Cm ScAl3N4(010) [wurtzite (11-20)] on F-43m GaP(110) by ML-r2SCAN+rVV10 (remark: this method failed a lab check) -> work of separation 1.22 J/m²